# Properties predicted by machine learning for materials that may not exist

| compound | symmetry | case | method | remark | result |
|---|---|---|---|---|---|
| Pt7PdAg18Mg3Li3 | Cm | - | ML-HSE06 hybrid DFT | - | estimated energy gap 0.0 eV |
| Ga3Rh4Sc | R-3m | - | ML-r2SCAN meta-GGA | - | E_form -0.9 eV atom⁻¹ |
| InP with an amorphous Hf0.7P0.3O2.15 overlayer | - | - | ML-r2SCAN with hybrid band edges | a learned potential made the glass; this method failed a lab check | CBO (barrier for electrons) 3.4 eV |
| V3Ge | P42/n | vanadium diffusing interstitially, path: the easiest | ML-r2SCAN on a learned potential's paths | - | migration energy ΔE_m 0.3 eV |
| NaLiAl2Te4 | I-4 | (103) surface | ML-r2SCAN meta-GGA | - | surface energy 0.4 J/m² |
| Tl2Ag3Se2 | Pmmm | - | ML-r2SCAN meta-GGA | - | electron-phonon resistivity at 300 K 74 μΩ·cm |
| In6Se7 | P21/m | I on Se's site | ML-r2SCAN+rVV10 with HSE06 band edges | further charges may be stable | (0/−1) thermodynamic transition level above the valence band edge 0.5 eV |
| C12Sb4N12F31I(010) | P1 | - | ML-r2SCAN+rVV10 | - | surface energy 0.1 J/m² |
| PtCuAgS2 | Pmm2 | - | ML-r2SCAN+rVV10 | - | E_form -0.2 eV atom⁻¹ |
| CuP10 | P-1 | silicon-on-phosphorus substitution | ML-HSE06 hybrid DFT | further charges may be stable | (0/−1) thermodynamic transition level above the valence band edge 0.5 eV |
| Sb(0001) contact to Ag2SO4(011) | - | - | ML-r2SCAN+rVV10 with HSE06 band edges | this method failed a lab check | φ_Bn 1.6 eV |
| Ge/Hg0.1875Zn0.8125S0.375Se0.625 heterojunction, (001) orientation, at the in-plane lattice constant of GaAs | - | - | ML-HSE06 + spin-orbit coupling | this method failed a lab check | hole barrier from Ge into Hg0.1875Zn0.8125S0.375Se0.625 1.4 eV |
| amorphous Ni47Ti44Cu9 | - | - | ML-r2SCAN meta-GGA | a learned potential made the glass | mass density 6.8 g/cc |
| amorphous (SiO2)0.713(Al2O3)0.109(TiO2)0.138(B2O3)0.04 | - | - | ML-r2SCAN+rVV10 | a learned potential made the glass | mass density 2.4 g/cc |
| Hf5Sn3 contact on Si(100), with Ti segregated at the interface | - | - | ML-r2SCAN meta-GGA | - | interface energy 0.2 J/m² |
| MgRh contact on 4H-SiC(000-1) | - | - | ML-r2SCAN with HSE06 band edges | this method failed a lab check | φ_Bn 1.7 eV |